Q: What does ML-HSE06+SOC give for the junction between InP0.25As0.75 and InP0.5As0.5, strained to InAs (001) (remark: this method failed a lab check)?
A: The conduction band offset of InAs0.5P0.5 with respect to InAs0.75P0.25 is 0.1 eV.

Q: What does an ML model of the study of a defect (r²SCAN+rVV10, against HSE06's band edges, with one trapped carrier's self-interaction removed) give for an Ag_Ba center in Ba2PtZrO6 (space group Fm-3m) (remark: further charges may be stable)?
A: The ΔE_f of the defect at midgap under optimal growth conditions for its formation is 1.2 eV.